Estimated by a model fitted to DFT

formula & space group & case & theory & migration barrier [eV] \\
\hline
fcc Ag & No. 225 & vacancy-assisted diffusion of substitutional Ga on Ag sites & estimated r2SCAN meta-GGA & 0.56 \\
ZrO2 & P21/c & Si migration by the interstitial mechanism, monoclinic, charge +2 & surrogate r2SCAN meta-GGA & 2.64 \\
diamond-cubic Si & No. 227 & interstitial vanadium diffusion, q = -1 & surrogate r2SCAN meta-GGA & 1.35 \\
TiN & Fm-3m & W migration by the vacancy mechanism, rock-salt, on N's site, paired with a vacancy of N & surrogate r2SCAN meta-GGA & 3.79 \\